Surrogate-model predictions for known or invented materials (not calculations)

We ran ML-r²SCAN+rVV10 on BaCsAuSe3 (Cmcm) and found that its effective mass (holes) is 1.31 m₀. When P on I's site in DyBi2O4I (P4/mmm) (in the growth that favours it most) is calculated with ML-r²SCAN with HSE06 band edges (remark: further charges may be stable), the formation energy with the Fermi level at midgap is 2.96 eV. We ran ML-r²SCAN with HSE06 band edges on Cu/AlGaN₂(000-1) (remark: this method failed a lab check) and found that its Schottky barrier height for electrons is 2.81 eV. When largely disordered BeTi/a-Al₂O₃, interfacial oxygen 4.5 nm⁻² is calculated with ML-r2SCAN (remark: a learned potential made the glass; this method failed a lab check), the effective work function is 3.66 eV.